Estimated by a model fitted to DFT

When C on O's site next to Cu on Al's site in alpha-Al2O3 (R-3c) is calculated with estimated HSE06 hybrid DFT, the association energy (isolated defects minus complex) for C_O (q = +2) + Cu_Al (q = -1) → (C_O–Cu_Al) (q = +1) is 3.2 eV.